# Predictions of a model fitted to DFT (not first-principles results)

With ML-r²SCAN+rVV10, we obtain for melt-quenched amorphous zinc tungsten oxide (W/(Zn+W) = 0.22) (remark: a learned potential made the glass) a formation energy of -1.81 eV atom⁻¹. Calculations on melt-quenched amorphous Si-Mg-B-O-N (cation ratio Si:Mg:B = 65:24:11, N/(N+O) = 0.41) with ML-r²SCAN+rVV10 (remark: a learned potential made the glass) yield a formation energy of -2.10 eV atom⁻¹. With ML-r²SCAN+rVV10, we obtain for amorphous Si66Mg15Zn13Al6 oxide (remark: a learned potential made the glass) a formation energy of -2.84 eV atom⁻¹. With ML-r²SCAN+rVV10, we obtain for amorphous Sb80Si6Se14 (remark: a learned potential made the glass) a formation energy of 0.07 eV atom⁻¹. With ML-r²SCAN+rVV10, we obtain for melt-quenched amorphous Si–Se–S (21 at.% Si, 32 at.% Se and 47 at.% S) (remark: a learned potential made the glass) a formation energy of -0.30 eV atom⁻¹. With ML-r²SCAN+rVV10, we obtain for melt-quenched amorphous GaBSrZrOx (Ga:B:Sr:Zr = 45:22:20:13) (remark: a learned potential made the glass) a formation energy of -2.61 eV atom⁻¹. Calculations on melt-quenched amorphous AlSiBTiOx (Al:Si:B:Ti = 55:19:15:11) with ML-r²SCAN+rVV10 (remark: a learned potential made the glass) yield a formation energy of -3.05 eV atom⁻¹. With ML-r²SCAN+rVV10, we obtain for melt-quenched amorphous Si0.524C0.397N0.079:H (37 at.% H, ρ = 2.214 g/cm³) (remark: a learned potential made the glass) a formation energy of -0.08 eV atom⁻¹. With ML-r²SCAN+rVV10, we obtain for amorphous Bi70Ta19Ca11 oxide (remark: a learned potential made the glass) a formation energy of -1.92 eV atom⁻¹. With ML-r²SCAN+rVV10, we obtain for melt-quenched amorphous aluminum germanium oxide (Ge/(Al+Ge) = 0.17) (remark: a learned potential made the glass) a formation energy of -2.92 eV atom⁻¹. Calculations on melt-quenched amorphous Nb–Ag–Te (62 at.% Nb, 2 at.% Ag and 36 at.% Te) with ML-r²SCAN+rVV10 (remark: a learned potential made the glass) yield a formation energy of -0.14 eV atom⁻¹. Calculations on melt-quenched amorphous Bi–Ti–Se (75 at.% Bi, 17 at.% Ti and 8 at.% Se) with ML-r²SCAN+rVV10 (remark: a learned potential made the glass) yield a formation energy of -0.06 eV atom⁻¹. With ML-r²SCAN+rVV10, we obtain for amorphous Sc61Sr32H7 at 2.071 g/cm³ (remark: a learned potential made the glass) a formation energy of 0.10 eV atom⁻¹. With ML-r²SCAN, we obtain for a-Ni–Zr–Al (72 at.% Ni, 21 at.% Zr and 7 at.% Al) (remark: a learned potential made the glass) a formation energy of -0.32 eV atom⁻¹. Calculations on amorphous Ta67Hf20Zr13 oxide with ML-r²SCAN+rVV10 (remark: a learned potential made the glass) yield a formation energy of -3.23 eV atom⁻¹. Calculations on melt-quenched amorphous Sb–Se–S (23 at.% Sb, 28 at.% Se and 49 at.% S) with ML-r²SCAN+rVV10 (remark: a learned potential made the glass) yield a formation energy of -0.05 eV atom⁻¹. Calculations on a-W–Ga (85 at.% W and 15 at.% Ga) with ML-r²SCAN+rVV10 (remark: a learned potential made the glass) yield a formation energy of 0.38 eV atom⁻¹. With ML-r²SCAN+rVV10, we obtain for melt-quenched amorphous B–C (72 at.% B and 28 at.% C, ρ = 2.778 g/cm³) (remark: a learned potential made the glass) a formation energy of 0.30 eV atom⁻¹. Calculations on amorphous Ge40Ta6Te50S4 with ML-r²SCAN+rVV10 (remark: a learned potential made the glass) yield a formation energy of -0.01 eV atom⁻¹. With ML-r²SCAN+rVV10, we obtain for amorphous Te78Nb15Na7 oxide (remark: a learned potential made the glass) a formation energy of -1.44 eV atom⁻¹. With ML-r²SCAN+rVV10, we obtain for melt-quenched amorphous Ge–Si–Te–Se (9 at.% Ge, 15 at.% Si, 47 at.% Te and 29 at.% Se) (remark: a learned potential made the glass) a formation energy of -0.10 eV atom⁻¹. Calculations on amorphous Si59Ti41 oxynitride with 25% N with ML-r²SCAN+rVV10 (remark: a learned potential made the glass) yield a formation energy of -2.56 eV atom⁻¹. With ML-r²SCAN+rVV10, we obtain for melt-quenched amorphous ZrLaTiOx (Zr:La:Ti = 38:37:25) (remark: a learned potential made the glass) a formation energy of -3.66 eV atom⁻¹. Calculations on melt-quenched amorphous hafnium gallium oxide (Ga/(Hf+Ga) = 0.04) with ML-r²SCAN+rVV10 (remark: a learned potential made the glass) yield a formation energy of -3.67 eV atom⁻¹.